Li(PH3)B3H8 (Cc) was studied in ML-r2SCAN+rVV10, where its vibrational free energy (298 K) equals 180 meV/atom.

NaSr2F7 (R-3m) was studied in ML-r2SCAN shifted to the HSE06 gap, where its birefringence at long wavelengths equals 0.53.